Estimated by a model fitted to DFT

Formula & Theory & Remark & Work of separation [J/m²] \\
\hline
AlB2-type YSi$_{2}$(10$\bar{1}$0)/Ti$_{4}$O$_{5}$(100) & ML-r²SCAN+rVV10 & - & 1.89 \\
RuB$_{2}$(110)/VN(100) & ML-r²SCAN+rVV10 & - & 1.97 \\
FePd(101)/PrPt$_{2}$(100) & ML-r²SCAN+rVV10 & - & 3.14 \\
Ag$_{2}$SiO$_{3}$(001)/K$_{2}$PdCl$_{4}$(001) & ML-r²SCAN+rVV10 & - & 0.83 \\
Li$_{2}$PdO$_{2}$(001)/Mg$_{3}$Nb$_{6}$O$_{11}$(10$\bar{1}$0) & ML-r²SCAN+rVV10 & - & 1.39 \\
Rh$_{2}$P(110)/AgInO$_{2}$(01$\bar{1}$2) & ML-r²SCAN+rVV10 & this method failed a lab check: work of separation & 1.26 \\
V$_{3}$B$_{2}$(201)/PtSn$_{2}$(110) & ML-r²SCAN+rVV10 & - & 2.65 \\
Au(100)/In(110) & ML-r²SCAN+rVV10 & - & 2.15 \\
Ba(110) bonded to TaN-terminated Ta$_{2}$N($\bar{1}$2$\bar{1}$1) (ε-Fe2N type) & ML-r²SCAN+rVV10 & this method has passed no lab check, and failed one on pairs that react & 1.69 \\
WC(11$\bar{2}$0)/CuInS$_{2}$(103) & ML-r²SCAN+rVV10 & this method failed a lab check: work of separation & 2.74 \\
Nb(110) bonded to Sr-terminated SrSnO$_{3}$(010) (orthorhombic perovskite type) & ML-r²SCAN+rVV10 & this method failed a lab check: a work of adhesion's change between two substrates & 1.39 \\
AlB2-type YSi$_{2}$(10$\bar{1}$0)/Hf$_{2}$Si(001) & ML-r²SCAN+rVV10 & - & 3.82 \\
MoB(001)/BP(110) & ML-r²SCAN+rVV10 & this method failed a lab check: work of separation & 2.5 \\
P4/mmm FePt(001) on Fm-3m CoSi2(110) & ML-r²SCAN+rVV10 & - & 4.34 \\
I-42d MgGeAs2(110) on P63/mmc MoS2(0001) & ML-r²SCAN+rVV10 & - & 0.24 \\
Pbam Y4C5(010) on P-6m2 GaSe(0001) & ML-r²SCAN+rVV10 & this method failed a lab check: work of separation & 0.84 \\
Pm-3n Mo3Ge(100) on Fm-3m ErSb(100) & ML-r²SCAN+rVV10 & - & 2.16 \\
HoTe(100)/MnSb(10$\bar{1}$0) & ML-r²SCAN+rVV10 & - & 0.95 \\
MoN(11$\bar{2}$0)/NbIr$_{3}$(111) & ML-r²SCAN+rVV10 & - & 4.47 \\
ZrSiS(001)/Fe$_{2}$B(001) & ML-r²SCAN+rVV10 & - & 2.26 \\
SrHg(100)/Pt$_{2}$Si(100) & ML-r²SCAN+rVV10 & - & 2.55 \\
P63/mmc Tl(10-10) on P63/mmc Hf(10-10) & ML-r²SCAN+rVV10 & - & 2.14 \\
ThNiSn(110)/AgInTe$_{2}$(110) & ML-r²SCAN+rVV10 & - & 1.7 \\
CoAl(110) on Mo2N(001) (anti-anatase structure) & ML-r²SCAN+rVV10 & this method has passed no lab check, and failed one on pairs that react & 3.49 \\